BiScRhO6 (R3, No. 146) by ML-hybrid DFT (HSE06) → volume 12.2 Å³/atom
ZnGaBTeSe3 (P1, No. 1) by ML-r2SCAN+rVV10 → volume 22.8 Å³/atom
GeIrS3 (P21/m) by ML-r2SCAN+D4 → volume 19.1 Å³/atom
K4Gd2O5 (P1) by ML-DFT (r2SCAN) → volume 19.5 Å³/atom
BeCdSn2As4 (I-4, No. 82) by ML-DFT (r2SCAN) → volume 25.2 Å³/atom
Rb2KInAs2 (Ibam, No. 72) by ML-r2SCAN+rVV10 → volume 34.1 Å³/atom
Cu6GeWS8 (C2221, No. 20) by ML-DFT (r2SCAN) → volume 18.9 Å³/atom
CrNiAs2 (P3m1, No. 156) by ML-DFT (r2SCAN) → volume 15.8 Å³/atom